## CoGaO5P(001) surface (space group Pnma, No. 62)
ML-r²SCAN+U results
surface energy per unit area: 0.94 J/m^2

## GaBa3O5(001) surface (space group Pnma, No. 62)
ML-r²SCAN results
surface energy per unit area: 0.59 J/m^2

## ScBa5(041) surface (space group Cmcm, No. 63)
ML-DFT-LDA results
surface energy per unit area: 0.40 J/m^2

## Al3Sc2O(0001) surface (space group R-3m, No. 166)
ML-r²SCAN results
surface energy per unit area: 1.23 J/m^2

## SnHf4C3(10-13) surface (space group P63/mmc, No. 194)
ML-GGA-PBEsol results
surface energy per unit area: 2.33 J/m^2

## LiMgIr2 (space group Fm-3m), (221) surface
ML-r²SCAN results
surface energy per unit area: 1.82 J/m^2

## KAgCl2 (space group R-3m), (10-14) surface
ML-r²SCAN results
surface energy per unit area: 0.17 J/m^2

## KLiYF5 (space group P21/c), (011) surface
ML-r²SCAN results
surface energy per unit area: 0.51 J/m^2

## Sn4IrRuCa2(001) surface (space group Amm2, No. 38)
ML-r²SCAN results
surface energy per unit area: 0.88 J/m^2

## Ga4Cu5(001) surface (space group P-1, No. 2)
ML-r²SCAN results
surface energy per unit area: 0.97 J/m^2

## RhIr2Ga8 (space group C2/m), (100) surface
ML-r²SCAN results
surface energy per unit area: 0.93 J/m^2

## Ir2CuYCa(401) surface (space group C2221, No. 20)
ML-r²SCAN results
surface energy per unit area: 1.45 J/m^2

## BeSrCl2F2(001) surface (space group P4mm, No. 99)
ML-r²SCAN+rVV10 results
surface energy per unit area: 0.26 J/m^2

## Ga12Zn4La11Si3Ge4(310) surface (space group Cm, No. 8)
ML-r²SCAN results
surface energy per unit area: 0.97 J/m^2

## CePdSb2 (space group P4/nmm), (103) surface
ML-r²SCAN results
surface energy per unit area: 0.83 J/m^2

## Hf2SbN2(001) surface (space group Fddd, No. 70)
ML-r²SCAN results
surface energy per unit area: 0.63 J/m^2